Predictions of a model fitted to DFT for known or invented materials (not first-principles results):

the interface of KTaO$_3$ with SrSnO$_3$ grown on La$_{0.5}$Bi$_{0.5}$Al$_{0.5}$Sc$_{0.5}$O$_3$(001) was studied in an ML model of a dielectric-dependent hybrid + SOC (remark: this method failed a lab check), where its electron barrier from KTaO$_3$ into SrSnO$_3$ equals 0.47 eV.
the interface of β-(Al$_{0.75}$In$_{0.25}$)$_2$O$_3$ with β-Al$_{0.75}$In$_{0.25}$GaO$_3$ grown on β-Al$_{0.75}$In$_{0.5}$Ga$_{0.75}$O$_3$(−201) was studied in an ML model of a dielectric-dependent hybrid + SOC (remark: this method failed a lab check), where its electron barrier from β-Al$_{1.5}$In$_{0.5}$O$_3$ into β-Al$_{0.75}$In$_{0.25}$GaO$_3$ equals -0.52 eV.
KTa0.75Nb0.25O3/CaSnO3 on PrScO3(001) was studied in an ML model of a dielectric-dependent hybrid + SOC (remark: this method failed a lab check), where its electron barrier from KTa$_{0.75}$Nb$_{0.25}$O$_3$ into CaSnO$_3$ equals 0.56 eV.
KSbO3/KTaO3 on NdScO3(001) was studied in an ML model of a dielectric-dependent hybrid + SOC (remark: this method failed a lab check), where its electron barrier from KSbO$_3$ into KTaO$_3$ equals 2.50 eV.
Within an ML model of a dielectric-dependent hybrid + SOC, the interface of Ba$_{0.5}$Pb$_{0.5}$Hf$_{0.25}$Ti$_{0.75}$O$_3$ with Ca$_{0.5}$Pb$_{0.5}$Hf$_{0.25}$Ge$_{0.75}$O$_3$ grown on SrTiO$_3$(001) (remark: this method failed a lab check) is found to have an electron barrier from Ba$_{0.5}$Pb$_{0.5}$Hf$_{0.25}$Ti$_{0.75}$O$_3$ into Ca$_{0.5}$Pb$_{0.5}$Hf$_{0.25}$Ge$_{0.75}$O$_3$ of 1.12 eV.
Within an ML model of a dielectric-dependent hybrid + SOC, the interface of SrZr$_{0.25}$Ti$_{0.75}$O$_3$ with Ba$_{0.5}$Ca$_{0.5}$SnO$_3$ grown on PrScO$_3$(001) (remark: this method failed a lab check) is found to have an electron barrier from SrZr$_{0.25}$Ti$_{0.75}$O$_3$ into Ba$_{0.5}$Ca$_{0.5}$SnO$_3$ of -0.32 eV.
Within an ML model of a dielectric-dependent hybrid + SOC, the interface of SrZr$_{0.5}$Sn$_{0.5}$O$_3$ with KTa$_{0.5}$Sb$_{0.5}$O$_3$ grown on LaInO$_3$(001) (remark: this method failed a lab check) is found to have an electron barrier from SrZr$_{0.5}$Sn$_{0.5}$O$_3$ into KTa$_{0.5}$Sb$_{0.5}$O$_3$ of -1.96 eV.
SrZrO3/Ba0.5Pb0.5HfO3 on Ba0.5Pb0.5TiO3(001) was studied in an ML model of a dielectric-dependent hybrid + SOC (remark: this method failed a lab check), where its electron barrier from SrZrO$_3$ into Ba$_{0.5}$Pb$_{0.5}$HfO$_3$ equals -1.00 eV.